compound; symmetry; functional; remark; result
Si14H13BrO4; Pc, No. 7; ML-r²SCAN+rVV10; -; predicted bandgap 2.56 eV
amorphous magnesium silicon oxynitride (Mg0.51Si0.49O1.047N0.295); -; ML-r²SCAN+rVV10; a learned potential made the glass; mass density (ρ) 2.85 g/cm^3